formula  symmetry  method  static index of refraction (electronic only)
Tl5FeCl8  F-43m  ML-r2SCAN+U+rVV10 shifted to the HSE06 gap  1.96
VCl2Br  Amm2  ML-r2SCAN+U+rVV10 shifted to the HSE06 gap  1.99
KRb2Ce3Te3Se3  Pmmn  ML-r2SCAN shifted to the HSE06 gap  2.16
MgCd4F10  I4/mmm  ML-r2SCAN shifted to the HSE06 gap  1.543
In2SiO5  I4_1/amd  ML-r2SCAN shifted to the HSE06 gap  1.81
K2LiGdF6  Fm-3m  ML-r2SCAN shifted to the HSE06 gap  1.431
ordered Cs1.5K0.5Zn5In5I4  P2_1  ML-r2SCAN+rVV10 shifted to the HSE06 gap  3.37
PrF2O4Cl  P-1  ML-r2SCAN shifted to the HSE06 gap  1.62
RbCuHfO2S  Cmcm  ML-r2SCAN shifted to the HSE06 gap  2.10
Cs2PuCl2F4  P-1  ML-r2SCAN+rVV10 shifted to the HSE06 gap  1.580
SnGeSO2F12  C2  ML-r2SCAN+rVV10 shifted to the HSE06 gap  1.451
Sr2AuAs  R-3m  ML-r2SCAN+rVV10 shifted to the HSE06 gap  3.26